{"formula": "Ga3BO2", "sg": "Pmmn", "case": "neutral O-site vacancy (VO)", "xc": "ML-r2SCAN", "ΔM_tot per vacancy [μB]": -0.004}
{"formula": "Y4BiN3", "sg": "P63/mmc", "case": "neutral N vacancy", "xc": "ML-r2SCAN", "ΔM_tot per vacancy [μB]": -0.001}
{"formula": "SrAu2Ga", "sg": "Pnma", "case": "neutral Ga-site vacancy (VGa)", "xc": "ML-r2SCAN", "ΔM_tot per vacancy [μB]": 0.000}
{"formula": "SrHfTe3", "sg": "Pnma", "case": "neutral Te vacancy", "xc": "ML-r2SCAN", "ΔM_tot per vacancy [μB]": 0.002}
{"formula": "wurtz-stannite Li2CdSnS4", "case": "neutral S-site vacancy (VS)", "xc": "ML-HSE06", "ΔM_tot per vacancy [μB]": -0.001}
{"formula": "Na2Au2S3O", "sg": "Immm", "case": "neutral S-site vacancy (VS)", "xc": "ML-r2SCAN", "ΔM_tot per vacancy [μB]": -0.003}
{"formula": "LaBe3H9", "sg": "P1", "case": "neutral La vacancy", "xc": "ML-r2SCAN", "ΔM_tot per vacancy [μB]": 0.816}
{"formula": "MgBAsO5", "sg": "P2_1/c", "case": "neutral O-site vacancy (VO)", "xc": "ML-r2SCAN", "ΔM_tot per vacancy [μB]": -0.002}
{"formula": "Ge5N4", "sg": "P2_1/c", "case": "neutral N-site vacancy (VN)", "xc": "ML-r2SCAN", "ΔM_tot per vacancy [μB]": 0.895}
{"formula": "Sr3Os2O7", "sg": "I4/mmm", "case": "neutral O-site vacancy (VO)", "xc": "ML-r2SCAN", "ΔM_tot per vacancy [μB]": 0.054}
{"formula": "Y3Ge6N11", "sg": "P4bm", "case": "neutral N-site vacancy (VN)", "xc": "ML-r2SCAN", "ΔM_tot per vacancy [μB]": 1.019}
{"formula": "HfNi2Ag", "sg": "P4/mmm", "case": "neutral Ni-site vacancy (VNi)", "xc": "ML-r2SCAN", "ΔM_tot per vacancy [μB]": -0.001}
{"formula": "Na2TiN2", "sg": "P-3m1", "case": "neutral N-site vacancy (VN)", "xc": "ML-r2SCAN", "ΔM_tot per vacancy [μB]": 0.164}
{"formula": "Cu2PdSb6", "sg": "P2_1/c", "case": "neutral Cu-site vacancy (VCu)", "xc": "ML-r2SCAN+rVV10", "ΔM_tot per vacancy [μB]": 0.000}
{"formula": "AcCuCl", "sg": "P-3m1", "case": "neutral Cl-site vacancy (VCl)", "xc": "ML-r2SCAN+rVV10", "ΔM_tot per vacancy [μB]": 0.002}
{"formula": "Na9Ag3BiTi3O16", "sg": "R3m", "case": "neutral O-site vacancy (VO)", "xc": "ML-r2SCAN", "ΔM_tot per vacancy [μB]": -0.023}
{"formula": "NaSrAu2Sn2", "sg": "Pmn2_1", "case": "neutral Sr-site vacancy (VSr)", "xc": "ML-r2SCAN", "ΔM_tot per vacancy [μB]": 0.000}
{"formula": "Sr2ZrTaO6", "sg": "P2_1/c", "case": "neutral O-site vacancy (VO)", "xc": "ML-r2SCAN", "ΔM_tot per vacancy [μB]": 0.009}
{"formula": "zircon-type ZrSiO4", "case": "neutral O-site vacancy (VO)", "xc": "ML-r2SCAN", "ΔM_tot per vacancy [μB]": -0.001}
{"formula": "AcPd2Al", "sg": "P6_3/mmc", "case": "neutral Pd-site vacancy (VPd)", "xc": "ML-r2SCAN", "ΔM_tot per vacancy [μB]": 0.002}
{"formula": "Sr2ScPt7As3", "sg": "I-4m2", "case": "neutral Sr-site vacancy (VSr)", "xc": "ML-r2SCAN", "ΔM_tot per vacancy [μB]": 0.003}
{"formula": "ScMo3N", "sg": "Pm-3m", "case": "neutral N vacancy", "xc": "ML-r2SCAN", "ΔM_tot per vacancy [μB]": 0.000}
{"formula": "MoO(P2O7)", "sg": "P2_1/c", "case": "neutral O-site vacancy (VO)", "xc": "ML-r2SCAN", "ΔM_tot per vacancy [μB]": 0.275}
{"formula": "Ca2Au5Zn5", "sg": "Pmmm", "case": "neutral Ca-site vacancy (VCa)", "xc": "ML-r2SCAN", "ΔM_tot per vacancy [μB]": -0.001}